According to ML-r2SCAN + SOC, MoPo7Se18Y14 in I4_1md, #109 has a spin-splitting coefficient αVB of 0.1405 eV Å.
According to ML-r2SCAN + SOC, Na2Ni2O4Sr in C2/m, #12 has a spin-splitting coefficient αVB of 0.0000 eV Å.
At the ML-r2SCAN + SOC level, I4KRbTl2 in P2/m, #10 shows a spin-splitting coefficient αVB of 0.0000 eV Å.
According to ML-r2SCAN + SOC, SrGa2N2 in R-3m has a spin-splitting coefficient αVB of 0.0000 eV Å.